Machine-learning estimates, not calculations

* HoTe(100)/Cu2GeTe3(010): estimated r2SCAN+rVV10 separation work 0.8 J/m²
* Pbam PbZrO3(001) on P-4m2 AlInAs2(001) [zincblende (100)]: estimated r2SCAN+rVV10 separation work 1.1 J/m²
* TmMg(110)/YH2(111): estimated r2SCAN+rVV10 separation work 1.6 J/m²
* Sn(110)/RuAs2(001): estimated r2SCAN+rVV10 (remark: this method failed a lab check: work of separation) separation work 1.8 J/m²
* SrGa4(103)/body-centered cubic W(110): estimated r2SCAN+rVV10 separation work 3.1 J/m²
* ScAs(100)/GaAs(110): estimated r2SCAN+rVV10 (remark: this method failed a lab check: work of separation) separation work 0.8 J/m²
* As(0001)/TlBiS2(10-14): estimated r2SCAN+rVV10 (remark: this method failed a lab check: work of separation) separation work 0.4 J/m²
* Rb2Se3(010)/MgS(100): estimated r2SCAN+rVV10 separation work 0.3 J/m²
* ZnSe2(100)/RbF(100): estimated r2SCAN+rVV10 separation work 0.2 J/m²
* Ta(110)/AgInS2(101): estimated r2SCAN+rVV10 (remark: this method failed a lab check: work of separation) separation work 3.1 J/m²
* Fm-3m CaS(100) on I-42d ZnSiAs2(100): estimated r2SCAN+rVV10 separation work 0.3 J/m²
* HfRu(100)/Sr2Nb2O7(010): estimated r2SCAN+rVV10 (remark: this method failed a lab check: work of separation) separation work 2.7 J/m²
* AlN(0001)A/MgCl2(0001): estimated r2SCAN+rVV10 separation work 0.3 J/m²
* YH2(110)/Ca2GeO4(010): estimated r2SCAN+rVV10 (remark: this method failed a lab check: work of separation) separation work 1.5 J/m²
* P63/mmc Os(0001) on R-3m SrNiF6(11-20): estimated r2SCAN+rVV10 (remark: this method failed a lab check: work of separation) separation work 2.1 J/m²
* Ama2 Sr2SnS4(010) on P-4m2 AlInAs2(100) [zincblende (110)]: estimated r2SCAN+rVV10 separation work 0.8 J/m²
* Ir2Si(001)/MgCl2(0001): estimated r2SCAN+rVV10 (remark: this method failed a lab check: work of separation) separation work 0.3 J/m²
* HoRh(100)/SiO2(100) [I-42d]: estimated r2SCAN+rVV10 (remark: this method failed a lab check: work of separation) separation work 2.9 J/m²
* I41/amd CaCrO4(100) on Fm-3m Rb2PbCl6(111): estimated r2SCAN+rVV10 separation work 0.4 J/m²
* Cu(111)/Ni3B(001): estimated r2SCAN+rVV10 separation work 3.9 J/m²
* Fm-3m Yb(100) on I-42m Cu2WS4(001): estimated r2SCAN+rVV10 (remark: this method failed a lab check: work of separation) separation work 1.6 J/m²
* ZrTe2(0001)/NbRh3(111): estimated r2SCAN+rVV10 separation work 1.6 J/m²
* VH2(111)/Ru2Si(001): estimated r2SCAN+rVV10 separation work 3 J/m²
* PrHg(110)/hexagonal MoTe2(0001): estimated r2SCAN+rVV10 (remark: this method failed a lab check: work of separation) separation work 0.9 J/m²
* P-6m2 NbN(10-12) on Pnma Ni2Ge(101): estimated r2SCAN+rVV10 separation work 3.9 J/m²
* MoGe2(001)/ScSb(100): estimated r2SCAN+rVV10 separation work 1.8 J/m²
* Pt(001) coating on VSi2(0001): estimated r2SCAN+rVV10 (remark: this method has passed no lab check, and failed one on pairs that react) ideal work of separation (W_sep) 5 J/m²
* PtGe2(110)/Ta(110): estimated r2SCAN+rVV10 separation work 3.6 J/m²
* hexagonal GaN(10-10)/4H SiC(0001)A: estimated r2SCAN+rVV10 separation work 3.8 J/m²
* Y5Si3(0001)/MgI2(0001): estimated r2SCAN+rVV10 (remark: this method failed a lab check: work of separation) separation work 0.4 J/m²
* MgCu2(111)/Sc3InN(110): estimated r2SCAN+rVV10 separation work 2.5 J/m²
* Pm-3m MgAu(111) on F-43m ZnS(110): estimated r2SCAN+rVV10 (remark: this method failed a lab check: work of separation) separation work 0.9 J/m²